* InMg5KO7 [P2/m]: ML-r²SCAN + SOC spin-splitting strength α in the conduction band 0.0000 eV Å
* ZnBi2O4 [C2/m], (001) facet: ML-r2SCAN azimuthally averaged tensile surface stress 0.24 N/m
* HfMn2S6 [P-3m1]: ML-r²SCAN+U magnitude of the spin polarization at the Fermi level 93.8 %
* Ga5In6B5Se12S12 [P-1]: ML-r²SCAN + SOC spin splitting of the conduction band 0.0 meV